Machine-learning estimates, not calculations

ML-predicted r²SCAN+rVV10 run on film of Sr2Nb5O9(001) on ThRh3(111) finished: W_sep = 1.86 J m⁻²
ML-predicted r²SCAN+rVV10 run on film of LaYO3(100) on Zn2SnO4(010) [spinel (110)] finished: W_sep = 2.04 J m⁻²
ML-predicted r²SCAN+rVV10 run on P21/m Pt6Si5(001) on Fm-3m Rb2PtCl6(111) (remark: this method failed a lab check: work of separation) finished: W_sep = 0.66 J m⁻²
ML-predicted r²SCAN+rVV10 run on film of Sr2Ge(001) on Sr2B2O5(001) finished: W_sep = 0.94 J m⁻²